# Estimates from a network trained on simulations (not calculations)

non-crystalline ITZO (Sn:In:Zn = 72:15:13) by ML-r²SCAN+rVV10 (remark: a learned potential made the glass) -> Young's modulus 123 GPa
non-crystalline Ag-Sb-Ge (34 at.% Sb and 14 at.% Ge, balance Ag) by ML-r²SCAN+rVV10 (remark: a learned potential made the glass) -> Young's modulus 44.5 GPa
non-crystalline gallium scandium tin silicon oxide (Ga<sub>0.33</sub>Sc<sub>0.27</sub>Sn<sub>0.21</sub>Si<sub>0.19</sub>O<sub>1.7</sub>) by ML-r²SCAN+rVV10 (remark: a learned potential made the glass) -> Young's modulus 111 GPa
non-crystalline Te-As-S-Na (19 at.% As, 7 at.% S and 4 at.% Na, balance Te) by ML-r²SCAN+rVV10 (remark: a learned potential made the glass) -> Young's modulus 19.4 GPa
a-Fe-Zr-P (11 at.% Zr and 4 at.% P, balance Fe) by ML-r²SCAN (remark: a learned potential made the glass; the modulus is about 15% above a fully relaxed glass's) -> Young's modulus 132 GPa
non-crystalline tantalum lead lanthanum oxide (Ta<sub>0.54</sub>Pb<sub>0.24</sub>La<sub>0.22</sub>O<sub>1.92</sub>) by ML-r²SCAN+rVV10 (remark: a learned potential made the glass) -> Young's modulus 65 GPa
non-crystalline germanium magnesium oxide (Ge<sub>0.97</sub>Mg<sub>0.03</sub>O<sub>1.97</sub>) by ML-r²SCAN+rVV10 (remark: a learned potential made the glass) -> Young's modulus 44.5 GPa
amorphous Se51H25N24 at 2.218 g/cm³ by ML-r²SCAN+rVV10 (remark: a learned potential made the glass) -> Young's modulus 34.4 GPa
non-crystalline tungsten niobium hafnium oxide (W<sub>0.59</sub>Nb<sub>0.23</sub>Hf<sub>0.18</sub>O<sub>2.705</sub>) by ML-r²SCAN+rVV10 (remark: a learned potential made the glass) -> Young's modulus 45.4 GPa
non-crystalline tantalum bismuth oxide (Ta<sub>0.62</sub>Bi<sub>0.38</sub>O<sub>2.12</sub>) by ML-r²SCAN+rVV10 (remark: a learned potential made the glass) -> Young's modulus 72 GPa
amorphous In86Si9Cd5 oxide by ML-r²SCAN+rVV10 (remark: a learned potential made the glass) -> Young's modulus 103 GPa
non-crystalline tantalum zirconium hafnium magnesium oxide (Ta<sub>0.38</sub>Zr<sub>0.24</sub>Hf<sub>0.21</sub>Mg<sub>0.17</sub>O<sub>2.02</sub>) by ML-r²SCAN+rVV10 (remark: a learned potential made the glass) -> Young's modulus 120 GPa